ML estimates for real and hypothetical materials

[ML-DFT-r2SCAN] Pd2MgSiTe3S (space group Cm), (010) surface: OOH adsorption energy (r2SCAN) = 3.1 eV
[ML-r2SCAN+rVV10] PtTe contact to 1L WSi2N4: unrelaxed work of adhesion = 0.3 J/m^2